formula & symmetry & case & functional & remark & result \\
\hline
Gd3NCl6 & P-1, No. 2 & - & ML-DFT (r2SCAN) & - & bulk modulus 39 GPa \\
crystalline Zr3ScN4/amorphous HfO2 gate stack, with 4.5 interfacial O atoms per nm² & - & - & ML-DFT (r2SCAN) & a learned potential made the glass & unrelaxed work of separation 4.9 J/m² \\
interface of Al0.625Ga0.375As0.8125P0.1875 with AlAsP (P fraction 0.5625), (001) orientation, at the in-plane lattice constant of ZnSe & - & - & ML-HSE06 + SOC & this method failed a lab check & hole barrier from the first layer into the second 0.4 eV \\
HfTi2InB & P4/mmm & neutral Ti vacancy, Ti-rich & ML-DFT (r2SCAN) & - & formation energy 3.2 eV \\
RbCu3Al4O8 & R-3m, No. 166 & - & ML-DFT (r2SCAN) & - & bulk modulus 167 GPa \\
iron oxyfluoride(0 1 0) slab & Pmn21, No. 31 & from the bulk band edges & ML-r2SCAN+U+rVV10 & - & ionization energy 8.0 eV \\
NiMnSe3(01-12) slab & R-3, No. 148 & - & ML-DFT (r2SCAN) & - & surface energy 0.5 J/m² \\
amorphous Si53B27Ge20 oxide & - & - & ML-r2SCAN+rVV10 & a learned potential made the glass & density 2.4 g/cm³ \\
Y2IrPdGa4 & Amm2 & - & ML-r2SCAN, quasi-harmonic to first order & - & mean linear thermal expansion at 300 K by r2SCAN 12 10⁻⁶/K \\
In2Mg2Ge15 & R-3m, No. 166 & - & ML-DFT (r2SCAN) & - & plasma frequency 2.1 eV \\
Al0.37Si0.28La0.26Ti0.09O1.69 glass & - & - & ML-DFT (r2SCAN) & a learned potential made the glass & predicted gap with tail states 3.6 eV \\
Na4Ca2MgSi2N6 & C2/m, No. 12 & - & ML-DFT (r2SCAN) & - & shear modulus 56 GPa \\